Properties predicted by machine learning for known or invented materials:

Crystal; Symmetry; Functional; Static relative permittivity
tetragonal CaLu2S4; No. 122; ML-DFT-HSE06; 20.3
monoclinic PdTiSe3; No. 12; ML-r2SCAN and r2SCAN+rVV10; 21.5
triclinic TeWO4F4; No. 1; ML-DFT-r2SCAN; 8.4
rhombohedral YFeO3; No. 161; ML-DFT-HSE06; 22.3